# Predictions of a model fitted to DFT for possibly hypothetical materials (not simulated directly)

[ML-r2SCAN+U] F3 O6 P1 V3 in C2/c, T/K = 300: isotope-pure lattice thermal conductivity (LTC) = 8 W m⁻¹ K⁻¹
[ML-r2SCAN+rVV10] NaOsH2Br8 in P-1: effective mass (holes) = 3.1 m₀
[ML-r2SCAN] AuMg4Ga7 in P3m1: free-carrier plasma frequency = 5.7 eV
[ML-HSE06 + SOC] In₀.₁₂₅Ga₀.₈₇₅As₀.₁₂₅Sb₀.₈₇₅–In₀.₅₆₂₅Al₀.₄₃₇₅As₀.₉₃₇₅P₀.₀₆₂₅ heterointerface on a (001) GaSb substrate (remark: this method failed a lab check): E_c(In₀.₅₆₂₅Al₀.₄₃₇₅As₀.₉₃₇₅P₀.₀₆₂₅) - E_c(In₀.₁₂₅Ga₀.₈₇₅As₀.₁₂₅Sb₀.₈₇₅) = -0.1 eV
[ML-r2SCAN+rVV10] glassy zirconium hafnium oxynitride (Zr₀.₆₆Hf₀.₃₄O₁.₅₅₆N₀.₂₉₆) (remark: a learned potential made the glass): gravimetric density = 7.0 g/cc
[an ML model of a dielectric-dependent hybrid + SOC] Ba₀.₅Pb₀.₅HfO₃–sodium antimonate heterointerface on a (001) PbTiO₃ substrate (remark: this method failed a lab check): E_c(NaSbO₃) - E_c(Ba₀.₅Pb₀.₅HfO₃) = -2.2 eV
[ML-r2SCAN] ZrWSn in Pnma, (101) surface: electron work function = 4.0 eV
[ML-HSE06] lanthanum cobalt titanium oxide (LaCo₇Ti₆O₂₄) in P1: ε(0) = 20
[ML-r2SCAN] LaRuRhCo2 in I-4m2, (116) surface: electron work function = 3.6 eV
[ML-r2SCAN] Bi2 Na1 O10 Ta1 Te2 in P1̄, (110) surface: VBM depth below vacuum = 5.9 eV
[ML-r2SCAN+rVV10] tetragonal dimolybdenum boride (001)/cubic titanium nitride (100) interface (remark: this method failed a lab check): work of separation = 3.2 J/m2
[ML-r2SCAN] a-HfO₂–Os₃Hf interface (remark: a learned potential made the glass): unrelaxed work of separation = 3.4 J/m2
[ML-HSE06] Hg1 S3 Se1 in P3₁: predicted band gap = 2.4 eV
[ML-r2SCAN+rVV10 with HSE06 band edges] Cu₃Au(111)–Sr-terminated strontium zirconate (010) interface: Schottky barrier height for electrons = 2.3 eV
[ML-r2SCAN+rVV10] glassy SiH (atomic ratio Si:H = 65:35, 2.102 g/cc) (remark: a learned potential made the glass): energy of formation = 0.2 eV per atom
[ML-DD-RSH-CAM] As4 N6 O1 in Pnnm, V_O center (remark: further charges may be stable): acceptor level (−1/0) above E_v = 3.5 eV